Estimates from a network trained on simulations:

At the ML-r2SCAN+U level, Ce2Be2FeHf2O10 [P2_1/c] (remark: without LO-TO splitting) shows a highest zone-center phonon frequency of 870 cm-1.
At the ML-r2SCAN+U level, Mg2SnRuO6 [P1] (remark: without LO-TO splitting) shows a highest zone-center phonon frequency of 705 cm-1.
At the ML-HSE06 level, YFe3RhAs12 [P2/c] (remark: without LO-TO splitting) shows a highest zone-center phonon frequency of 342 cm-1.
At the ML-r2SCAN+rVV10 level, Ag2CdGeTe4 [I-4] (remark: without LO-TO splitting) shows a highest zone-center phonon frequency of 210 cm-1.